KNdTe2 (R-3m)
functional: ML-r²SCAN
electronic dielectric permittivity εel (r2SCAN meta-GGA): 6.02

Co1 Fe1 La2 O10 Y2 (Pm)
functional: ML-r2SCAN+U
high-frequency dielectric constant: 6.72

Ni3V2O8 (nickel orthovanadate) (P-1)
functional: ML-HSE
high-frequency dielectric constant: 4.62

Rb3TlTaO3F3 (I4mm)
functional: ML-r²SCAN
electronic dielectric permittivity εel (r2SCAN meta-GGA): 3.03

In8 Mg1 S17 Sn2 (R3m)
functional: ML-r2SCANh
high-frequency dielectric constant: 6.22

BeO2 (beryllium peroxide) (P-421m)
functional: ML-HSE
high-frequency dielectric constant: 2.75

La1 Mn1 N3 (C2/m)
functional: ML-HSEsol
high-frequency dielectric constant: 8.9

Y2O2(SO4) (yttrium oxysulfate) (I-42m)
functional: ML-HSE
high-frequency dielectric constant: 3.22

Ca1 S3 Sr2 (P-3m1)
functional: ML-r2SCAN and r2SCAN+rVV10
high-frequency dielectric constant: 4.42

SmPO4 (P6422)
functional: ML-r²SCAN
high-frequency dielectric constant: 2.82

Cs1 Hf1 I3 (C2/c)
functional: ML-r2SCAN+U+rVV10 and PBEsol+U
high-frequency dielectric constant: 5.31

Hf(CO3)2 (hafnium carbonate) (P21/c)
functional: ML-r2SCAN and r2SCAN+rVV10
high-frequency dielectric constant: 3.08

Mg1 S4 Tb2 (I-42d)
functional: ML-HSE
high-frequency dielectric constant: 6.57

La2Gd4O9 (P-1)
functional: ML-r2SCAN+U and HSE06
high-frequency dielectric constant: 3.87

Be2 Cu2 Ga1 O7 Y1 (Ima2)
functional: ML-HSE
high-frequency dielectric constant: 3.93

La2 O6 Po1 Zn1 (C2/m)
functional: ML-r2SCAN+U and HSE06
high-frequency dielectric constant: 5.03

SrLi4MnZnPbF12 (R3)
functional: ML-HSE
high-frequency dielectric constant: 2.37

Ba6Ca9Zn5O20 (Imm2)
functional: ML-HSE
high-frequency dielectric constant: 3.69

O6 Pt1 Rh1 Sb1 (P-31c)
functional: ML-HSE
high-frequency dielectric constant: 6.73

GaNbO4 (gallium niobate) (I41md)
functional: ML-r²SCAN
electronic dielectric permittivity εel (r2SCAN meta-GGA): 5.20

La4 Nb2 O20 W3 (C2/c)
functional: ML-HSE
high-frequency dielectric constant: 3.86

Ag1 Bi8 Hf2 In5 O24 (R-3)
functional: ML-r²SCAN
electronic dielectric permittivity εel (r2SCAN meta-GGA): 5.30

KNa3Zr2Se6 (C2/m)
functional: ML-r2SCAN and r2SCAN+rVV10
high-frequency dielectric constant: 6.16

Ga2 Ge4 O11 (P-1)
functional: ML-r²SCAN
electronic dielectric permittivity εel (r2SCAN meta-GGA): 3.07

Mg4Pb2O9 (P-3c1)
functional: ML-r²SCAN
high-frequency dielectric constant: 4.55

ordered Zn0.8Cd0.2S (P3m1)
functional: ML-HSE
high-frequency dielectric constant: 5.14

Lu1 S6 Si1 Sn2 (P-1)
functional: ML-r²SCAN
high-frequency dielectric constant: 7.38

Cs2 Ge1 Hg1 Te4 (C2/c)
functional: ML-r²SCAN
electronic dielectric permittivity εel (r2SCAN meta-GGA): 6.78

Mn1 O6 Sc3 (Ia-3)
functional: ML-HSE06, on the structure from r2SCAN+U
high-frequency dielectric constant: 4.32

S5 Se1 Sr6 (C2/m)
functional: ML-r2SCAN and r2SCAN+rVV10
high-frequency dielectric constant: 4.39

F6 In1 Mg1 Mo1 (P-31c)
functional: ML-r2SCAN+U and HSE06
high-frequency dielectric constant: 2.47

Ga1 I4 Rb1 (P21/c)
functional: ML-r²SCAN
electronic dielectric permittivity εel (r2SCAN meta-GGA): 3.56